Machine-learning estimates for known or invented materials:

crystal & space group & method & speed of sound (transverse waves) [km/s] \\
\hline
Y$_3$WO$_9$B & P6$_3$, #173 & ML-r2SCAN & 3.28 \\